Surrogate-model predictions

Q: What does estimated HSE06 give for a complex of N substituting for O and an O interstitial in alpha-quartz SiO2 (P3221)?
A: The fixed-charge binding energy for N_O(+1) + O_i(+1) → N_O–O_i(+2) is 1.85 eV.

Q: What does ML-HSE06 give for the 1NN complex of the C_N substitutional defect with substitutional Ba on the Ga site in wurtzite GaN?
A: The binding energy (positive if they attract) (Ba_Ga(+1) + C_N(+3) → Ba_Ga–C_N(+4)) is 3.05 eV.

Q: What does estimated HSE06 give for the Mg_Ga-Y_Ga complex in zinc-blende GaAs?
A: The binding energy of the pair in charge state -1 is -0.01 eV.

Task: estimate the estimated HSE06 result for a complex of a Mg atom occupying a C site and an extra, interstitial O atom in 4H-SiC.
Answer: energy released by the reaction Mg_C(+2) + O_i(+1) → Mg_C–O_i(+3) 1.96 eV

Task: estimate the surrogate HSE06 result for a Ti atom occupying a Ce site paired with an Y atom occupying a Ce site in fluorite CeO2.
Answer: complex binding energy, Ti_Ce(+1) + Y_Ce(0) → Ti_Ce–Y_Ce(+1) 0.69 eV

Q: What does ML-estimated HSE06 give for the In vacancy next to a Cr_i interstitial in zinc-blende InP (F-43m)?
A: The pair binding energy (v_In(0) + Cr_i(+1) → v_In–Cr_i(+1)) is 1.87 eV.

Task: estimate the estimated HSE06 result for substitutional Ge on the Si site paired with a single Co interstitial at nearest-neighbour distance in sinoite (Si2N2O).
Answer: energy released by the reaction Ge_Si(-2) + Co_i(-1) → Ge_Si–Co_i(-3) -0.21 eV

Q: What does ML-HSE06 give for a vacancy of N next to interstitial C in wurtzite AlN (P63mc)?
A: The binding energy (positive if they attract) (v_N(+1) + C_i(-1) → v_N–C_i(0)) is 3.09 eV.

Q: What does ML-HSE06 give for a nearest-neighbor pair of an extra, interstitial Cu atom and Lu at a Ti site in anatase TiO2 (I41/amd)?
A: The energy gain upon Lu_Ti(0) + Cu_i(+2) → Lu_Ti–Cu_i(+2) is 0.16 eV.

Q: What does ML-predicted HSE06 give for a complex of scandium replacing a tungsten atom and a tin atom occupying a tungsten site in 2H-WS2 (P63/mmc)?
A: The binding energy (positive if they attract) (Sc_W(-2) + Sn_W(-2) → Sc_W–Sn_W(-4)) is -1.69 eV.

Q: What does surrogate HSE06 give for Zn on the Ge site next to an O atom at an interstitial site in diamond-cubic Ge (Fd-3m)?
A: The binding energy evaluated at the conduction band's bottom is 0.03 eV.

Task: estimate the estimated HSE06 result for a complex of Ga replacing a Si atom and Pd on the Si site in silicon.
Answer: binding energy at E_F = mid-gap 0.59 eV